Na3P (Pmmn), (001)-oriented surface | ML-DFT (r2SCAN) | VBM depth below vacuum: 2.52 eV
KGa3(SeO3)2F6 (P63mc) | ML-DFT (r2SCAN) | incompressibility: 42.9 GPa
amorphous aluminum silicon oxynitride (Al0.69Si0.31O1.266N0.259) | ML-r²SCAN+rVV10 (remark: a learned potential made the glass) | formation energy per atom (E_form): -2.76 eV atom⁻¹
Mg2V2O7 (C2/m) | ML-DFT (r2SCAN) | incompressibility: 110 GPa